CuSc5Te8 (P21, monoclinic) was studied in ML-HSE06, where its high-frequency relative permittivity equals 10.2.
La2MnRh2 (Immm, orthorhombic) was studied in ML-r2SCAN, where its bulk modulus K equals 83 GPa.
Within ML-r2SCAN, Li3Mn7Si3C (P4/nmm, tetragonal) is found to have a bulk modulus K of 67 GPa.
Li2Al3InAs2O4 (P1, triclinic) was studied in ML-r²SCAN+rVV10, where its shear modulus of elasticity equals 37.8 GPa.